Output of a DFT surrogate (not calculations)

Task: estimate the ML-DFT (r2SCAN) result for Sr2O2F2 (space group C2/m).
Answer: ε∞ 2.6

Task: estimate the ML-hybrid DFT (HSE06) result for Cd5I8 (space group P2/m).
Answer: ε∞ 5.0

Q: What does ML-hybrid DFT (HSE06) give for RhFeF6 (space group R-3)?
A: The ε∞ is 3.1.

Q: What does ML-r2SCAN and r2SCAN+rVV10 give for BeNa2Se2 (space group Ibam)?
A: The ε∞ is 4.3.

Task: estimate the ML-DFT (r2SCAN) result for SrAs2O6 (space group C2/m).
Answer: ε∞ 3.3

Q: What does ML-r2SCAN+U and HSE06 give for MgSnTeO6 (space group P-31c)?
A: The ε∞ is 3.5.

Task: estimate the ML-hybrid DFT (HSE06) result for ThGa5La3O14 (space group P1).
Answer: ε∞ 4.1

Task: estimate the ML-PBEsol+U result for Li3GeF12 (space group P-1).
Answer: ε∞ 2.4

Task: estimate the ML-DFT (r2SCAN) result for AgGa2Na3B2S8 (space group P-1).
Answer: ε∞ 4.4

Q: What does ML-hybrid DFT (HSE06) give for Y4Te2HI3O12 (space group P-4)?
A: The ε∞ is 4.1.

Q: What does ML-DFT (r2SCAN) give for CsNa2Sc3CuO8 (space group P1)?
A: The ε∞ is 4.8.

Task: estimate the ML-DFT (r2SCAN) result for Sr5Ga6Se14 (space group P21/c).
Answer: ε∞ 5.9